Output of a DFT surrogate for real and hypothetical materials (not first-principles results):

Task: estimate the ML-r2SCAN+rVV10 result for bilayer black P (remark: this method failed a lab check).
Answer: interlayer separation energy 0.374 J m⁻²

Task: estimate the ML-r2SCAN+rVV10 result for bilayer LiNb2S4 (remark: this method failed a lab check).
Answer: interlayer separation energy 0.388 J m⁻²

Task: estimate the ML-r2SCAN+rVV10 result for a two-layer Ta2AgF12 slab (remark: this method failed a lab check).
Answer: interlayer separation energy 0.259 J m⁻²

Task: estimate the ML-r2SCAN+rVV10 result for a two-layer PtTe2O8 slab (remark: this method failed a lab check).
Answer: interlayer separation energy 0.489 J m⁻²

Task: estimate the ML-r2SCAN+rVV10 result for bilayer CdI2O6 (remark: this method failed a lab check).
Answer: interlayer separation energy 0.789 J m⁻²

Task: estimate the ML-r2SCAN+rVV10 result for bilayer TaAgP2S6 (remark: this method failed a lab check).
Answer: interlayer separation energy 0.253 J m⁻²

Task: estimate the ML-r2SCAN+rVV10 result for a two-layer Al2Te3 slab (remark: this method failed a lab check).
Answer: interlayer separation energy 0.221 J m⁻²

Q: What does ML-r2SCAN+rVV10 give for two-layer 1T-Ta2CS2 (remark: this method failed a lab check)?
A: The interlayer separation energy is 0.380 J m⁻².

Task: estimate the ML-r2SCAN+rVV10 result for a two-layer GaSiTe slab (remark: this method failed a lab check).
Answer: interlayer separation energy 0.255 J m⁻²

Q: What does ML-r2SCAN+rVV10 give for bilayer Sb2S2O (remark: this method failed a lab check)?
A: The interlayer separation energy is 0.352 J m⁻².

Q: What does ML-r2SCAN+rVV10 give for a two-layer Hf3TeCl7 slab (remark: this method failed a lab check)?
A: The interlayer separation energy is 0.218 J m⁻².

Q: What does ML-r2SCAN+rVV10 give for bilayer Bi2O2S (remark: this method failed a lab check)?
A: The interlayer separation energy is 0.408 J m⁻².